To the reader: each result here is what a machine-learned model estimates the named functional would give, not a calculation or measurement. Some random noise has been added.

ML-HSE06 predicts the pair stabilization energy (energy saved by combining two neutral defects into a neutral complex) for a pair of adjacent defects in Si comprising substitutional Ag and an interstitial vanadium atom to be 2.2 eV.
Method: ML-HSE06; property: trapping energy (energy released when the neutral cluster binds one more neutral interstitial); structure: silicon containing interstitial O attached to a vacancy decorated with four Mg on adjacent substitutional sites; value: about 4.03 eV.
As for P occupying one Si site immediately neighbouring As occupying one Si site in SiGe, ordered as zinc blende (the real alloy is random), the pair dissociation energy (energy needed to split the neutral pair into isolated neutral defects) with ML-HSE06 comes out at 0.6 eV.
When the 1NN complex of Ni at an interstitial site with C at a site normally held by Si in Si (Fd-3m) is treated with ML-HSE06, the pair dissociation energy (energy needed to split the neutral pair into isolated neutral defects) is 0.5 eV.
The ML-HSE06 functional places the binding energy (drop in energy from two distant neutral defects to one neutral pair) for Sr on a host lattice site and one Cr atom in an interstitial position on neighbouring sites in silicon at 2.3 eV.
ML-HSE06 | Ag occupying one Si site and an interstitial W atom in adjacent positions in the SiGe, ordered as zinc blende (the real alloy is random) lattice | complex binding energy (sum of the two neutral formation energies minus that of the neutral pair) | 1.6 eV
With exchange and correlation described by ML-HSE06, the total binding energy (fully separated minus clustered, neutral charge states throughout) for the vacancy-centred Ga3BV cluster in germanium is 1.87 eV.
For the vacancy-dopant cluster TeGa2V in Ge (Fd-3m), ML-HSE06 gives the total binding energy (fully separated minus clustered, neutral charge states throughout) as 3.9 eV.
With exchange and correlation described by ML-HSE06, the vacancy-dopant cluster binding energy (amount by which the neutral cluster lies below all its isolated neutral parts) for the vacancy-dopant cluster MgSiV in Ge is about 2.3 eV.
Turning to a single Y atom replacing Ge paired with F at an interstitial site at nearest-neighbour distance in SiGe, ordered as zinc blende (the real alloy is random), the ML-HSE06 neutral-state binding energy amounts to 2.1 eV.
If you need the neutral-state binding energy for Al at an interstitial site directly beside interstitial S in germanium, ML-HSE06 gives about 1.3 eV.
The ML-HSE06 number for the neutral binding energy (referenced to the two isolated neutral defects, positive if pairing is favoured) of the first-neighbour pair formed by an extra Ag atom between lattice sites and a substitutional B atom in Si is 1.26 eV.
The table lists the ML-HSE06 pairing energy (isolated neutral defects minus neutral pair, positive if bound) for a complex of Zn at an interstitial site and Hf at an interstitial site at nearest-neighbour separation in germanium as 0.9 eV.
With the ML-HSE06 functional, the neutral complex binding energy for a single Sc atom replacing Si immediately neighbouring Ca occupying one Si site in silicon works out to 2.6 eV.
The pair binding energy obtained with ML-HSE06 for SiGe (F-43m) containing a single Zn interstitial and a single Ca atom replacing Si as nearest neighbours (remark: all defects neutral) is 2.9 eV.
For an extra Ag atom between lattice sites added to the As2V complex in Si (Fd-3m), the incremental binding energy (separate cluster and interstitial minus the combined complex, all neutral) at the ML-HSE06 level of theory is 3.89 eV.
The predicted attachment energy (one extra neutral interstitial joining a neutral cluster, positive if bound) for the dopant-decorated vacancy Si2V in Ge after capturing interstitial Li, using ML-HSE06, is 1.9 eV.
If you need the incremental binding energy (separate cluster and interstitial minus the combined complex, all neutral) for the complex formed when the Zr_i defect joins the N3V cluster in silicon, ML-HSE06 gives 2.7 eV.
